Surrogate-model predictions

{"compound": "CaSe(100) covered by Sr₂Nb₅O₉(001)", "method": "ML-estimated r²SCAN+rVV10", "remark": "this method failed a lab check: work of separation", "W_sep [J/m2]": 1.5}
{"compound": "R-3 YI3(0001) on P-3m1 CaMg2As2(0001)", "method": "ML-estimated r²SCAN+rVV10", "W_sep [J/m2]": 0.26}
{"compound": "Pt(110) covered by Mg(101̄1)", "method": "ML-estimated r²SCAN+rVV10", "W_sep [J/m2]": 4.35}
{"compound": "Pmc21 InGaN2(100) [wurtzite (11-20)] on F-43m SiGe(110)", "method": "ML-estimated r²SCAN+rVV10", "W_sep [J/m2]": 2.08}
{"compound": "Si₃Ge(112) [diamond structure (110)] covered by MgAg(110)", "method": "ML-estimated r²SCAN+rVV10", "remark": "this method failed a lab check: work of separation", "W_sep [J/m2]": 2.12}
{"compound": "MgF₂(110) covered by CuAu₃(100)", "method": "ML-estimated r²SCAN+rVV10", "remark": "this method failed a lab check: work of separation", "W_sep [J/m2]": 0.55}
{"compound": "KCl(110) covered by HfSi(110)", "method": "ML-estimated r²SCAN+rVV10", "remark": "this method failed a lab check: work of separation", "W_sep [J/m2]": 0.56}
{"compound": "c-BN(111)A covered by Fe₄N(111)", "method": "ML-estimated r²SCAN+rVV10", "remark": "this method failed a lab check: work of separation", "W_sep [J/m2]": 5}
{"compound": "rutile-type SiO₂(110) covered by La(111)", "method": "ML-estimated r²SCAN+rVV10", "remark": "this method failed a lab check: a work of adhesion's change between two substrates", "W_sep [J/m2]": 1.65}
{"compound": "Au(111) on LaGaO3(120) (orthorhombic perovskite structure)", "method": "ML-estimated r²SCAN+rVV10", "remark": "this method failed a lab check: a work of adhesion's change between two substrates", "W_sep [J/m2]": 0.87}
{"compound": "Pd₇Se₂(101̄) covered by LaCd(100)", "method": "ML-estimated r²SCAN+rVV10", "W_sep [J/m2]": 3.82}
{"compound": "BaMoO₃(100) covered by Pt(111)", "method": "ML-estimated r²SCAN+rVV10", "W_sep [J/m2]": 2.11}
{"compound": "P6/mmm VB2(10-12) on P42/mnm MgSb2O6(001)", "method": "ML-estimated r²SCAN+rVV10", "remark": "this method failed a lab check: work of separation", "W_sep [J/m2]": 3.56}
{"compound": "Cu(111) on SrVO3(110) (cubic perovskite structure)", "method": "ML-estimated r²SCAN+rVV10", "remark": "this method has passed no lab check, and failed one on pairs that react", "W_sep [J/m2]": 1.09}
{"compound": "Cs₂HgO₂(110) covered by Mo₂C(101)", "method": "ML-estimated r²SCAN+rVV10", "remark": "this method failed a lab check: work of separation", "W_sep [J/m2]": 1.39}
{"compound": "ZnSnP₂(110) covered by KO(110)", "method": "ML-estimated r²SCAN+rVV10", "W_sep [J/m2]": 0.69}
{"compound": "Pm-3m YbIn(111) on Fm-3m Li2Te(111)", "method": "ML-estimated r²SCAN+rVV10", "remark": "this method failed a lab check: work of separation", "W_sep [J/m2]": 0.64}
{"compound": "VN(110) covered by W(110)", "method": "ML-estimated r²SCAN+rVV10", "remark": "this method has passed no lab check, and failed one on pairs that react", "W_sep [J/m2]": 4.5}
{"compound": "MgB₂(101̄1) covered by Na(110)", "method": "ML-estimated r²SCAN+rVV10", "remark": "this method has passed no lab check, and failed one on pairs that react", "W_sep [J/m2]": 1.07}
{"compound": "P42/mnm TiO2(100) on R-3m Bi2Te3(0001)", "method": "ML-estimated r²SCAN+rVV10", "W_sep [J/m2]": 0.19}
{"compound": "P6/mmm ThNi2(0001) on Fm-3m Xe(110)", "method": "ML-estimated r²SCAN+rVV10", "remark": "this method failed a lab check: work of separation", "W_sep [J/m2]": 0.26}
{"compound": "SrMg₂Bi₂(0001) covered by As₂Se₃(010)", "method": "ML-estimated r²SCAN+rVV10", "W_sep [J/m2]": 0.49}
{"compound": "P63/mcm Sc5Si3(10-10) on P-4m2 Ga2AsP(100) [zincblende (110)]", "method": "ML-estimated r²SCAN+rVV10", "remark": "this method failed a lab check: work of separation", "W_sep [J/m2]": 2.32}
{"compound": "Nd₂O₃(0001) covered by Ti₂O₃(0001)", "method": "ML-estimated r²SCAN+rVV10", "remark": "this method failed a lab check: work of separation", "W_sep [J/m2]": 1.69}
{"compound": "Rh(110) covered by Y₂BiO₂(001)", "method": "ML-estimated r²SCAN+rVV10", "W_sep [J/m2]": 3.41}
{"compound": "La₂O₂Te(101) covered by Ni₃Sn₄(201̄)", "method": "ML-estimated r²SCAN+rVV10", "remark": "this method failed a lab check: work of separation", "W_sep [J/m2]": 0.99}
{"compound": "Pnma Pt2Ge3(100) on C2/m MnPS3(001)", "method": "ML-estimated r²SCAN+rVV10", "remark": "this method failed a lab check: work of separation", "W_sep [J/m2]": 0.85}
{"compound": "hexagonal C(0001) covered by Nb₃Ge(111)", "method": "ML-estimated r²SCAN+rVV10", "W_sep [J/m2]": 1}
{"compound": "rhombohedral LaAlO₃(101̄1) covered by Na(111)", "method": "ML-estimated r²SCAN+rVV10", "remark": "this method failed a lab check: work of separation", "W_sep [J/m2]": 0.81}
{"compound": "KBiS₂(101̄4) covered by ZrTe(101̄0)", "method": "ML-estimated r²SCAN+rVV10", "remark": "this method failed a lab check: work of separation", "W_sep [J/m2]": 0.32}
{"compound": "PtSi(101) covered by Ni₃C(011̄2)", "method": "ML-estimated r²SCAN+rVV10", "W_sep [J/m2]": 3.68}
{"compound": "FeSi₂(201) covered by PdHg(101)", "method": "ML-estimated r²SCAN+rVV10", "remark": "this method failed a lab check: work of separation", "W_sep [J/m2]": 2.52}